Estimates for ideal, clean interfaces

surrogate r2SCAN+rVV10 predicts that Im-3m V(111) on Fm-3m NbN(100) has a work of interfacial separation of 4.26 J m⁻².
surrogate r2SCAN+rVV10 gives ZrRu(111)/Ru₅Si₃(010) a work of interfacial separation of 4.85 J m⁻².
surrogate r2SCAN+rVV10 predicts that SnSe(100) [Pnma]/Ar(110) has a work of interfacial separation of 0.15 J m⁻².
surrogate r2SCAN+rVV10 gives Ba₂ZnN₂(110)/Mg₃Nb₆O₁₁(01-12) a work of interfacial separation of 2.03 J m⁻².
surrogate r2SCAN+rVV10 gives Fm-3m Ca(111) on P6/mmm TaB2(0001) a work of interfacial separation of 2.9 J m⁻².
surrogate r2SCAN+rVV10 gives Hf₃Al₃C₅(0001)/ZrS₂(0001) (remark: this method failed a lab check: work of separation) a work of interfacial separation of 1.85 J m⁻².
surrogate r2SCAN+rVV10 gives Ni₂Si(001)/Si₂N₂O(100) (remark: this method failed a lab check: work of separation) a work of interfacial separation of 2.55 J m⁻².
surrogate r2SCAN+rVV10 gives HfS₂(0001)/Ac₂O₃(01-11) a work of interfacial separation of 0.99 J m⁻².
surrogate r2SCAN+rVV10 predicts that I4/mcm Zr2Ni(110) on P42/mnm Ti2N(210) has a work of interfacial separation of 3.61 J m⁻².
surrogate r2SCAN+rVV10 gives Cu(100)/NdZn(110) a work of interfacial separation of 2.6 J m⁻².
surrogate r2SCAN+rVV10 predicts that Cr₂AlC(0001)/SrTl(111) has a work of interfacial separation of 2.39 J m⁻².
surrogate r2SCAN+rVV10 predicts that MoC(10-10)/SnS(100) (remark: this method failed a lab check: work of separation) has a work of interfacial separation of 0.77 J m⁻².